Answer: the room-temperature ML-estimated band-gap energy of Pb0.92Sn0.08Se2 is 0.37 electron-volts.
Answer: the room-temperature ML-estimated band-gap energy of BaCu3GaS4 is 2.39 electron-volts.